Properties predicted by machine learning for possibly hypothetical materials (not simulated directly).

We ran ML-DFT-r2SCAN on the (100) surface of Na2CuP (Pnma) and found that its surface energy γ is 0.40 J m⁻².
We ran ML-DFT-r2SCAN on FeZn2Si(100) surface (Fm-3m, no. 225) and found that its surface energy γ is 0.83 J m⁻².